# Estimates from a network trained on simulations for materials that may not exist (not calculations)

[ML-r2SCAN+rVV10 with HSE06 band edges] TaO2 (100) contact on CuInTe2 (110) (remark: this method failed a lab check): Schottky barrier Φn = 0.27 eV
[ML-r2SCAN+rVV10 with HSE06 band edges] Nb3Si (100) contact on PbPo (100) (remark: this method failed a lab check): Schottky barrier Φn = -0.11 eV
[ML-r2SCAN+rVV10 with HSE06 band edges] PtSn (10-10) contact on BiCuS2 (001) (remark: this method failed a lab check): Schottky barrier Φn = 0.01 eV
[ML-r2SCAN+rVV10 with HSE06 band edges] Mg (10-11) contact on SnO (001) (remark: this method failed a lab check): Schottky barrier Φn = -0.23 eV